Neural-network predictions for known or invented materials (not simulated directly).

When C2/m NbAs2(001) on P3121 AlAsO4(01-12) is calculated with ML-r2SCAN+rVV10 with HSE06 band edges (remark: this method failed a lab check), the electron injection barrier is 1.43 eV. We ran ML-r2SCAN+rVV10 with HSE06 band edges on Fm-3m ScSe(100) on Pa-3 RuS2(100) (remark: this method failed a lab check) and found that its electron injection barrier is 0.13 eV. When orthorhombic NiSi(011) on an orthorhombic ScAlN₂(100) [wurtzite (11-20)] substrate is calculated with ML-r2SCAN+rVV10 with HSE06 band edges (remark: this method failed a lab check), the electron injection barrier is 1.67 eV. When hexagonal CrSb(0001) on a cubic SrO(100) substrate, coincidence cell 2 is calculated with ML-r2SCAN+rVV10 with HSE06 band edges (remark: this method failed a lab check), the electron injection barrier is 1.12 eV. We ran ML-r2SCAN+rVV10 with HSE06 band edges on Pm-3n Mo3Ga(110) on P42/nmc HfO2(101), fit 3 (remark: this method failed a lab check) and found that its electron injection barrier is 2.10 eV. When hexagonal Pt₂B(0001) on a tetragonal SnO(001) substrate is calculated with ML-r2SCAN+rVV10 with HSE06 band edges (remark: this method failed a lab check), the electron injection barrier is -0.15 eV. When P63/mmc WB2(0001) on I4/mmm Ba2SnO4(001) is calculated with ML-r2SCAN+rVV10 with HSE06 band edges (remark: this method failed a lab check), the electron injection barrier is 0.61 eV. When orthorhombic Ga(001) on an orthorhombic NdBO₃(100) substrate is calculated with ML-r2SCAN+rVV10 with HSE06 band edges (remark: this method failed a lab check; 4f levels left out), the electron injection barrier is 2.55 eV.